Surrogate-model predictions

Compound & Space group & System & Method & Remark & Result \\
\hline
zincblende indium monophosphide & - & pair made of Sn on the In site and K on the In site (Sn_In–K_In) & ML-predicted HSE06 & shallow levels aren't counted & acceptor ionization energy (−1/0) 0.35 eV \\
cubic diamond (carbon) & - & pair made of interstitial Ni and a substitutional Mg impurity (Ni_i–Mg_C) & ML-estimated HSE06 & shallow levels aren't counted & transition level ε(+1/+2) measured from the VBM 0.18 eV \\
C-type scandium sesquioxide & - & pair made of P on the O site and As on the Sc site (P_O–As_Sc) & ML-estimated HSE06 & shallow levels aren't counted & transition level ε(−3/−1) measured from the VBM 4.86 eV \\
monoclinic hafnium(IV) oxide & - & pair made of interstitial Ni and Ti on the Hf site (Ni_i–Ti_Hf) & ML-HSE06 & shallow levels aren't counted & transition level ε(+1/+2) measured from the VBM 2.28 eV \\
diamond-cubic Ge & Fd-3m & Au on Ge's site next to Te on Ge's site & ML-estimated HSE06 & shallow levels aren't counted & transition level ε(0/+1) measured from the VBM 0.22 eV \\
wurtzite AlN & P63mc & vacancy of N next to interstitial Cl & estimated HSE06 & shallow levels aren't counted & transition level ε(+1/+2) measured from the VBM 2.2 eV \\
InGaZnO4 (indium gallium zinc oxide) & P2/m & pair made of Y on the In site and Si on the O site (Y_In–Si_O), modeled as an ordered alloy & ML-estimated HSE06 & shallow levels aren't counted & transition level ε(+4/+6) measured from the VBM 1.04 eV \\
zincblende boron monoarsenide & - & pair made of interstitial Co and a vacancy on the As sublattice (Co_i–V_As) & surrogate HSE06 & shallow levels aren't counted & transition level ε(0/+1) measured from the VBM 0.37 eV \\
HfZrO4 (hafnium zirconate) & Pc & pair made of interstitial O and Ga on the Hf site (O_i–Ga_Hf), modeled as an ordered alloy & ML-HSE06 & shallow levels aren't counted & transition level ε(−5/−3) measured from the VBM 5.36 eV \\
rutile titanium(IV) oxide & P42/mnm & pair made of a vacancy on the O sublattice and Se on the O site (V_O–Se_O) & estimated HSE06 & shallow levels aren't counted & transition level ε(+4/+6) measured from the VBM 0.71 eV \\
rutile tin(IV) oxide & P42/mnm & pair made of Sc on the Sn site and Ga on the Sn site (Sc_Sn–Ga_Sn) & estimated HSE06 & shallow levels aren't counted & transition level ε(0/+1) measured from the VBM 0.4 eV \\
α-quartz silicon(IV) oxide & P3221 & pair made of interstitial Cu and interstitial Cu (Cu_i–Cu_i) & surrogate HSE06 & shallow levels aren't counted & transition level ε(−2/0) measured from the VBM 7.12 eV \\
rutile germanium(IV) oxide & - & pair made of interstitial Fe and Ga on the Ge site (Fe_i–Ga_Ge) & ML-HSE06 & shallow levels aren't counted & transition level ε(+1/+2) measured from the VBM 1.27 eV \\
cubic gallium monophosphide & - & pair made of interstitial Ga and Br on the P site (Ga_i–Br_P) & ML-estimated HSE06 & shallow levels aren't counted & transition level ε(−1/+1) measured from the VBM 1.98 eV \\
2H-tungsten(IV) selenide & - & pair made of Re on the W site and Ga on the W site (Re_W–Ga_W) & estimated HSE06 & shallow levels aren't counted & transition level ε(−2/−1) measured from the VBM 0.72 eV \\
tetragonal SrTiO3 & I4/mcm & B on Sr's site next to Zn on Sr's site & ML-estimated HSE06 & shallow levels aren't counted & transition level ε(+2/+3) measured from the VBM 0.38 eV \\
diamond cubic Si & Fd-3m & interstitial Co next to interstitial N & ML-estimated HSE06 & shallow levels aren't counted & transition level ε(0/+1) measured from the VBM 0.19 eV \\
monoclinic zirconium(IV) oxide & - & pair made of interstitial Mn and Mg on the Zr site (Mn_i–Mg_Zr) & surrogate HSE06 & shallow levels aren't counted & transition level ε(+1/+2) measured from the VBM 1.83 eV \\
wurtzite ZnO & P63mc & Al on Zn's site next to C on Zn's site & surrogate HSE06 & shallow levels aren't counted & transition level ε(+1/+3) measured from the VBM 1.82 eV \\
bixbyite diindium trioxide & Ia-3 & pair made of interstitial F and As on the O site (F_i–As_O) & ML-estimated HSE06 & shallow levels aren't counted & transition level ε(0/+2) measured from the VBM 1.86 eV \\
α-aluminum(III) oxide & - & pair made of Zn on the Al site and As on the O site (Zn_Al–As_O) & ML-HSE06 & shallow levels aren't counted & transition level ε(0/+1) measured from the VBM 2.36 eV \\
hexagonal lanthanum sesquioxide & P-3m1 & pair made of interstitial Cu and Sr on the La site (Cu_i–Sr_La) & ML-HSE06 & shallow levels aren't counted & transition level ε(+1/+2) measured from the VBM 0.57 eV \\
MgO & Fm-3m & Te on O's site next to Zn on Mg's site & surrogate HSE06 & shallow levels aren't counted & transition level ε(0/+1) measured from the VBM 1.68 eV \\
bromellite (beryllium monoxide) & - & pair made of interstitial vanadium and Sb on the Be site & estimated HSE06 & shallow levels aren't counted & transition level ε(−2/−1) measured from the VBM 8.03 eV \\